ZnSe/Si0.03125Ge0.96875 on ZnSe(001) by ML-HSE06 + SOC (remark: this method failed a lab check) => conduction band discontinuity ΔE_c (positive if higher in Si0.03125Ge0.96875) -0.1 eV
aluminum arsenide/In0.1875Al0.5625Ga0.25As interface, (001) orientation, at the in-plane lattice constant of Si0.1875Ge0.8125 by ML-HSE06 + SOC (remark: this method failed a lab check) => conduction band discontinuity ΔE_c (positive if higher in In0.1875Al0.5625Ga0.25As) 0.2 eV
Ga0.5In0.5P/gallium phosphide interface, (001) orientation, at the in-plane lattice constant of InP by ML-HSE06 + SOC (remark: this method failed a lab check) => conduction band discontinuity ΔE_c (positive if higher in GaP) -0.2 eV
Ge0.34375Si0.65625/Sn0.0625Ge0.9375 interface, (001) orientation, at the in-plane lattice constant of Ge by ML-HSE06 + SOC (remark: this method failed a lab check) => conduction band discontinuity ΔE_c (positive if higher in Ge0.9375Sn0.0625) 0.5 eV